Neural-network predictions for known or invented materials (not simulated directly):

We ran ML-r²SCAN on triclinic Er2Rh3Si (P1) and found that its E_form is -1.07 eV/atom. We ran ML-r²SCAN+rVV10 on amorphous In28S28Ti44 (remark: a learned potential made the glass) and found that its density is 5.34 g/cc. When amorphous B35Co54Ti11 is calculated with ML-r²SCAN (remark: a learned potential made the glass), the density is 7.31 g/cc. We ran ML-r²SCAN+rVV10 on amorphous SiMgCaOxNy (Si:Mg:Ca = 64:29:7, O:N = 76:24) (remark: a learned potential made the glass) and found that its density is 2.77 g/cc. We ran ML-r²SCAN on orthorhombic BaAlSi2 (Pnma) and found that its plasma frequency ωp is 2.75 eV. We ran ML-r²SCAN+rVV10 with HSE06 band edges on monolayer MoSe2 on Zr(10-10) (remark: this method failed a lab check) and found that its electron injection barrier is 0.84 eV. When amorphous Si67B25Al8 oxide is calculated with ML-r²SCAN with HSE06's shift (remark: a learned potential made the glass; this method failed a lab check), the predicted E_Tauc is 7.83 eV. When hexagonal Ag3AlP2 (P63/mmc) is calculated with ML-r²SCAN+rVV10, the E_form is 0.01 eV/atom. We ran ML-HSE on KCaH3 (Cmcm) and found that its predicted energy band gap is 4.00 eV. We ran ML-r²SCAN with HSE06 band edges on the point defect Mg_Na in triclinic NaPO3 (P-1) (at the defect's most favorable μ limit) (remark: further charges may be stable) and found that its formation energy with the Fermi level at midgap is 0.52 eV. We ran ML-r²SCAN+rVV10 on orthorhombic RbDyZnTe3 (Cmcm) (remark: without LO-TO splitting) and found that its highest-frequency Γ mode without LO–TO splitting is 186 cm^-1. When orthorhombic CaCuScTeS2 (Cmcm) is calculated with ML-HSE, the predicted energy band gap is 0.98 eV. When monoclinic Ba7SrMg4O12 (P21) is calculated with ML-PBE0, the predicted energy band gap is 5.31 eV. We ran ML-r²SCAN on HfTaZn2Fe2Ru2 (F-43m) and found that its bulk modulus K is 179 GPa. We ran ML-HSE on the point defect v_B in rhombohedral LiZn2(BO3)Cl2 (R32) (remark: further charges may be stable) and found that its charge-state transition level (+/0) referenced to the VBM is 2.10 eV. We ran ML-r²SCAN+rVV10 on the (110) face of monoclinic InBO3 (C2/c) and found that its E_vac − E_VBM is 7.06 eV. When cubic BaGe3 (Pm-3m) is calculated with ML-r²SCAN+rVV10, the predicted energy band gap is 0.00 eV. When the point defect v_Po (q = 0) in tetragonal Ac2NPo (P4/nmm) (Po-rich growth conditions) is calculated with ML-r²SCAN, the ΔEf is 3.76 eV. We ran ML-r²SCAN on orthorhombic Hf2Ti3Bi5O15 (Ccce) and found that its E_form is -2.47 eV/atom. We ran ML-r²SCAN+rVV10 on amorphous Zn0.44In0.33Al0.23O1.28 (remark: a learned potential made the glass) and found that its density is 5.50 g/cc. We ran ML-r²SCAN on TiAl on Ge(100) and found that its energy per unit interface area is 0.44 J m-2. When the point defect In_Ag in monoclinic AgInOS (Cc) (at the defect's most favorable μ limit) is calculated with ML-r²SCAN+rVV10 with HSE06 band edges (remark: further charges may be stable), the formation energy with the Fermi level at midgap is 0.67 eV. We ran ML-r²SCAN+rVV10 on tetragonal Al5AsS6 (P-4m2) (calculated at 300 K) and found that its κL (isotopically pure) is 20.3 W/(m·K). When amorphous Zr0.81Hf0.15Si0.04O2 is calculated with ML-r²SCAN+rVV10 (remark: a learned potential made the glass), the elastic modulus (E) is 139 GPa. When rhombohedral ZrGeS4O15 (R-3) is calculated with ML-r²SCAN+rVV10, the Tr(κL)/3 of the isotopically pure material at 300 K (BTE, r2SCAN functional) is 0.88 W/(m·K). We ran an ML model of a dielectric-dependent hybrid+SOC on β-Al0.5Ga1.5O3/β-Al1.5In0.5O3 on β-Al0.5Ga1.5O3(−201) (remark: this method failed a lab check) and found that its valence band offset Ev(β-Al0.5Ga1.5O3) − Ev(β-Al1.5In0.5O3) is -0.02 eV. We ran ML-HSE on the point defect C_N in orthorhombic Mg2InPN4 (Pmn21) (remark: further charges may be stable) and found that its charge-state transition level (+/0) referenced to the VBM is 0.54 eV. We ran ML-r²SCAN on hexagonal Ca3Sc6Ag18Mo8W3 (P6/mmm) and found that its E_form is 0.00 eV/atom. When triclinic K10Na6Cu3P3S3O17 (P1) is calculated with ML-r²SCAN, the εs is 8.2. When Ba3AgPt8 (R-3m) is calculated with ML-r²SCAN, the E_form is -0.69 eV/atom. We ran ML-r²SCAN with HSE06's shift on amorphous Al0.61Na0.18B0.15Ti0.06O1.35 (remark: a learned potential made the glass; this method failed a lab check) and found that its predicted E_Tauc is 4.57 eV. We ran ML-r²SCAN+rVV10 on Au(111) on NbB(010) (CrB structure) (remark: this method failed a lab check) and found that its interfacial cleavage energy is 3.63 J m-2.